Estimates, from a fitted model

Here, Y3PrS6 has an ML-estimated point of fusion of 1900 K.

SrHf0.07Ti0.93Fe0.006O3 has an ML-estimated volume per atom of 11.91 Å³ per atom.